Rough figures, taken from calculations and perturbed at random

α-quartz SiO2, Mg on Si's site next to P on Si's site / approximate HSE06 (remark: the host may rearrange around Mg_Si–P_Si(-3); Mg_Si–P_Si(-3) may not be converged) / -1/-3 level, VBM-referenced 7.59 eV
polar orthorhombic HfO2, complex of the F_O substitutional defect and a vacancy on the O sublattice at nearest-neighbour separation / approximate HSE06 / (+2/+1) level measured from the valence band maximum 3.79 eV